crystal  symmetry  system  method  remark  result
Ir3Zr/HfO2 interface  -  -  ML-r²SCAN  a learned potential made the glass  unrelaxed work of separation 2.96 J/m²
Ag0.03125Ge0.96875–Hg0.1875Zn0.375Mg0.4375S0.4375Se0.5625 heterointerface, strained to GaAs (110)  -  -  ML-HSE06 + spin-orbit coupling  this method failed a lab check  hole barrier from the first layer into the second 1.87 eV
Ba6Bi10As  P63/mmc  (10-10) surface  ML-RPBE  -  work function 3.01 eV
amorphous Y54La46 oxynitride with 30% N  -  -  ML-r²SCAN+rVV10  a learned potential made the glass  Young's modulus 82 GPa
W3Pd/HfO2 interface  -  -  ML-r²SCAN  a learned potential made the glass; this method failed a lab check  effective work function 4.06 eV
ZnCrO(PO4)  #15  -  ML-r²SCAN+U and HSE06  -  electronic permittivity 3.47
SrInP  #129  (101)-oriented surface  ML-r²SCAN  -  adsorption energy of NH3 by r2SCAN -0.76 eV
LaGa2 on a Si (111) substrate, with Ge segregation  -  -  ML-r²SCAN with HSE06 band edges  this method failed a lab check  electron barrier 0.35 eV
ZrOs on a diamond (110) substrate  -  -  ML-r²SCAN  -  interface energy 3.63 J/m²
amorphous Al77Mg20Si3 oxide  -  -  an ML model of a learned potential  -  density 2.87 g/cm³
CuHg2ScS4  #82  single Cu ↔ Hg site swap, charge: 0  ML-r²SCAN  -  energy to exchange two nearby atoms 0.20 eV
Ti (0001)–MnP-structured NiSi (011) interface  -  -  ML-r²SCAN+rVV10  this method failed a lab check  work of separation 4.30 J/m²
amorphous Si8Se30S62 (at.%)  -  -  ML-r²SCAN+rVV10  a learned potential made the glass  formation energy -0.04 eV/atom
Ni2MoSn  #194  (10-10)-oriented surface  ML-r²SCAN  -  work function 4.83 eV
K2PtRh2O6  C2/m  -  ML-r²SCAN  -  electronic permittivity 5.55
LaS on ZnTe(001)  -  -  ML-r²SCAN  -  interface energy -0.17 J/m²
Ni2CuAl  #139  (109)-oriented surface  ML-GGA-PBEsol  -  surface energy 2.18 J/m2
La0.5Bi0.5Al0.75In0.25O3–KTa0.25Nb0.75O3 heterointerface, strained to BaSnO3 (001)  -  -  an ML model of a dielectric-dependent hybrid + spin-orbit coupling  this method failed a lab check  electron barrier from the first layer into the second -1.32 eV
Ta2Fe2Co2GeB  Cmmm  neutral Ge vacancy, Ge-rich  ML-r²SCAN  -  formation energy 2.49 eV
Hf2BeNi2O7  #15  -  ML-r²SCAN  -  static dielectric constant 16.0
Pnnm CuSe2(010) on Pnnm CaCl2(100), fit 4  -  -  ML-r²SCAN+rVV10  this method failed a lab check  work of separation 0.24 J/m²
CsLuCdSe3  #1  -  ML-r²SCAN  -  predicted band gap 2.57 eV
amorphous SiO2/HfO2 with a mixed-oxide dipole layer (75% Dy, 25% Te)  -  -  ML-r²SCAN  a learned potential made the glass; this method failed a lab check; the HfO2 is largely crystalline  threshold shift -0.418 V
Ti8NbV15O56  R3  -  ML-r²SCAN  -  hole mass 8.4 m_e
Rb2InAsS  #57  (101)-oriented surface  ML-r²SCAN+rVV10  -  surface energy 0.35 J/m2
V3Si on a GaN (0001) substrate  -  -  ML-r²SCAN with HSE06 band edges  this method failed a lab check  electron barrier 0.42 eV
AlAs0.6875Sb0.3125/In0.875Ga0.125P on InP(001)  -  -  ML-HSE06 + spin-orbit coupling  this method failed a lab check  hole barrier from the first layer into the second 0.31 eV
amorphous SiO2–SnO2 (65 mol% SiO2, 35 mol% SnO2)  -  -  ML-r²SCAN+rVV10  a learned potential made the glass  density 3.53 g/cm³
single-layer SnS in contact with NiTe2  -  -  ML-r²SCAN+rVV10  -  unrelaxed work of separation 0.40 J/m²
B14H12Se6S2  #4  -  ML-r²SCAN+rVV10  -  hole mass 4.2 m_e
crystalline Ir3V/Al2O3 interface, with 7 O/nm² at the interface  -  -  ML-r²SCAN  a learned potential made the glass; this method failed a lab check  effective work function 6.10 eV
amorphous Si51Zr41Co8 oxynitride with 82% N  -  -  ML-r²SCAN with HSE06's shift  a learned potential made the glass; this method failed a lab check  predicted Tauc gap 3.20 eV